NbPd3(112) [I4/mmm]/CdS(110) [F-43m]; ML-r2SCAN+rVV10 (remark: this method failed a lab check); work per unit area to separate the interface into two free surfaces: 1.78 J/m^2
In4Pt6N9 (space group P-6m2); ML-r2SCAN+rVV10; shear modulus: 79 GPa
interface between TiAl(101) and Li-ended LiAlO2(101); ML-r2SCAN+rVV10 (remark: this method failed a lab check); reversible work per unit area to separate the interface into two free surfaces: 1.06 J/m^2
Y14H12F2As4Se2 (space group P-1, triclinic); ML-HSE06 hybrid DFT; predicted bandgap energy: 0.00 eV